Surrogate-model predictions

[ML-HSE06] wurtzite ZnO (P63mc), single Zn vacancy in the first coordination shell of Ga on the O sublattice (remark: shallow levels aren't counted): ε(+4/+3) above the valence band maximum = 0.24 eV
[ML-HSE06] wurtzite AlN, V_Al vacancy beside substitutional C on the Al sublattice (remark: shallow levels aren't counted): (-2/-4) level measured from the valence band maximum = 5.54 eV
[ML-estimated HSE06] alpha-quartz SiO2 (P3221), complex of N at an O site and interstitial Cu (remark: shallow levels aren't counted): E(+1/0) − E_VBM = 3.06 eV
[estimated HSE06] zinc-blende AlAs, nearest-neighbor pair of calcium substituting for aluminum and silver replacing an aluminum atom (remark: shallow levels aren't counted): location of ε(0/-1) above the valence band edge = 0.43 eV